Values estimated by a neural network for materials that may not exist (not calculations).

ML-r2SCAN run on ordered SiSn₀.₅Ge₀.₅Ag (P4₂/mcm, no. 132) finished: elastic stiffness constant C11 = 104 GPa
ML-r2SCAN run on In1 Pt4 Zn3 (I4/mmm, no. 139) finished: elastic stiffness constant C11 = 268 GPa